Approximate values: calculated results with some random noise added.

Next is aluminum diffusing interstitially in ordered crystalline ZnGaInO4 (3+ charge state) (remark: r2SCAN's barrier changed by +0.46 eV from the smaller supercell to the larger, so it may not be converged in the cell's size; In r2SCAN a form with the displaced host atom further from the guest, or the host further rearranged, lies up to 0.2 eV below the lowest compact form), where approximate DFT (r2SCAN) puts the upper-bound migration energy Em parallel to the (0 0 1) plane at 2.12 eV.
The approximate DFT (r2SCAN) number for the upper-bound migration energy Em parallel to the (0 1 0) plane of palladium diffusing interstitially in polar orthorhombic HfO2 (neutral charge state) is 1.24 eV.
If approximate DFT (r2SCAN) is used for Cu migration by the interstitial mechanism in SnO (P4/nmm, tetragonal, charge +1), the resulting upper bound to the energy barrier for migration in three dimensions is about 1.91 eV.
The approximate DFT (r2SCAN) number for the upper bound to the energy barrier for migration in three dimensions of molybdenum diffusing interstitially in 4H-SiC (neutral charge state) (remark: The lowest form's or the saddle's largest moves, in the smaller cell and then in HSE06, add up to over 0.8 Å, so HSE06's value is less sure; If the spin changes on the way, to 2 unpaired electrons, the barrier in r2SCAN could be as low as 3.34 eV) is about 4.09 eV.
We report the approximate DFT (r2SCAN) upper-bound migration energy Em parallel to the (1 0 0) plane for copper diffusing interstitially in orthorhombic Si2N2O (neutral charge state, unpaired electrons: 1) as about 2.88 eV.
Based on approximate DFT (r2SCAN), the upper bound to the energy barrier for migration in three dimensions for phosphorus diffusing interstitially in rutile SnO2 (5+ charge state) (remark: r2SCAN's barrier changed by +0.60 eV from the smaller supercell to the larger, so it may not be converged in the cell's size) is estimated at about 3.4 eV.
